# Approximate values from a learned model for possibly hypothetical materials (not first-principles results)

Within ML-r2SCAN+rVV10, Ra4Si2S7O (space group C2221) is found to have a bulk modulus of 40 GPa. a (001)-oriented NiCu surface (space group P4/nmm) was studied in ML-BEEF-vdW, on RPBE's structures, where its adsorption energy of H by BEEF-vdW equals -0.1 eV. Within ML-DFT-HSE06, Sr23SnW7MoO48 (space group P-1) is found to have a predicted band gap of 1.7 eV. a (001)-oriented TaB2RuRh surface (space group I-4) was studied in an ML model of the study of adsorption in HSE06+D4 (starting from r2SCAN's structures), where its adsorption energy of O by HSE06+D4 equals -0.9 eV. a TaPd2 contact on silicon(100), with Pd segregation was studied in ML-r2SCAN with HSE06 band edges (remark: this method failed a lab check), where its electron barrier equals 0.6 eV. amorphous Al57Y27Sb16 oxide was studied in ML-DFT-r2SCAN (remark: a learned potential made the glass), where its formation energy equals -3.1 eV/atom. ZnAsS3 (space group C2/m) was studied in ML-r2SCAN+rVV10, where its electron effective mass equals 0.4 m_e. B2MnWO6 (space group P-1) was studied in ML-DFT-HSE06, where its predicted band gap equals 2.0 eV. tetragonal AlInAs2(112) [zincblende (110)] with a γ′-Cu3Al(100) overlayer was studied in ML-r2SCAN+rVV10 with HSE06 band edges (remark: this method failed a lab check), where its electron barrier equals 0.5 eV. In4HfTe4 (space group R-3) was studied in ML-r2SCAN+rVV10, quasi-harmonic to first order, where its mean linear thermal expansion at 300 K by r2SCAN equals 21 10⁻⁶/K. Within ML-DFT-r2SCAN, Tl2CuCdScTe4 (space group P3m1) (temperature: 300) is found to have a mean lattice thermal conductivity with one isotope of each element at 300 K by the Boltzmann equation in r2SCAN of 0.6 W/(m K). Within ML-HSE06 with spin–orbit coupling, the Al0.5625Ga0.4375Sb/In0.125Al0.75Ga0.125As0.1875Sb0.8125 heterojunction (substrate: In0.75Al0.25As(001)) (remark: this method failed a lab check) is found to have a hole barrier from the first layer into the second of 0.2 eV.